A fitted model's guesses for real and hypothetical materials

amorphous Ti0.58Co0.26Sc0.16 by ML-r2SCAN (remark: a learned potential made the glass) => formation energy 0.0 eV/atom
amorphous LaSiOxNy (La:Si = 94:6, O:N = 82:18) by ML-r2SCAN+rVV10 (remark: a learned potential made the glass) => formation energy -3.2 eV/atom
amorphous Ge19Sn12Te69 by ML-r2SCAN+rVV10 (remark: a learned potential made the glass) => formation energy 0.0 eV/atom
amorphous C83La17 oxide by ML-r2SCAN+rVV10 (remark: a learned potential made the glass) => formation energy -2.5 eV/atom
amorphous Ba0.72Ca0.28O by ML-r2SCAN+rVV10 (remark: a learned potential made the glass) => formation energy -2.8 eV/atom
amorphous In0.14Ge0.3Se0.56 by ML-r2SCAN+rVV10 (remark: a learned potential made the glass) => formation energy -0.3 eV/atom
amorphous Si55B28Ca10Ge7 oxide by ML-r2SCAN+rVV10 (remark: a learned potential made the glass) => formation energy -2.8 eV/atom
amorphous Al19Sb81 by ML-r2SCAN+rVV10 (remark: a learned potential made the glass) => formation energy 0.0 eV/atom
amorphous Se92Zn8 oxide by ML-r2SCAN+rVV10 (remark: a learned potential made the glass) => formation energy -1.1 eV/atom
amorphous Si45Ge21Te34 by ML-r2SCAN+rVV10 (remark: a learned potential made the glass) => formation energy 0.1 eV/atom
amorphous Co63Ti22Pb15 oxide by ML-r2SCAN+rVV10 (remark: a learned potential made the glass) => formation energy -2.1 eV/atom
amorphous Sb56S22Te12Se10 by ML-r2SCAN+rVV10 (remark: a learned potential made the glass) => formation energy 0.0 eV/atom